# Learned estimates of DFT results for known or invented materials (not calculations)

Crystal & Symmetry & Case & Theory & Remark & Result \\
\hline
ZrS$_{2}$ monolayer contacted by VTe$_{2}$ & - & - & ML-r²SCAN+rVV10 with HSE06 band edges & this method failed a lab check & electron Schottky barrier 0.27 eV \\
Be$_{8}$Se$_{7}$S & F$\bar{4}$3m & vacancy-mediated Be self-diffusion, ion charge: 2, path: the easiest & ML-r²SCAN on a learned potential's paths & - & E$_{mig}$ 1.63 eV \\